Estimated by a model fitted to DFT

compound & method & remark & work of separation [J/m²] \\
\hline
P2₁/m Ta₂Se₃(101̄)/Pm3̄m ZrIr₃(110) & surrogate r²SCAN+rVV10 & - & 2.1 \\
Fd3̄m ZnGa₂O₄(100)/P4̄m2 AlInAs₂(001) [zincblende (100)] & surrogate r²SCAN+rVV10 & - & 1.54 \\
Cmcm CsCuO(010) on Pnma SrCaSi(100) & surrogate r²SCAN+rVV10 & - & 0.88 \\
P2₁3 RhSi(111)/Fd3̄m Ge(111) & surrogate r²SCAN+rVV10 & this method failed a lab check: work of separation & 2.77 \\